Estimated by a model fitted to DFT

We ran ML-predicted r²SCAN+rVV10 on SrTiO3 (110) grown on HfSe3 (001) and found that its work of separation is 0.3 J/m². When IrSi (101) grown on SnS (100) is calculated with ML-predicted r²SCAN+rVV10 (remark: this method failed a lab check: work of separation), the work of separation is 0.8 J/m².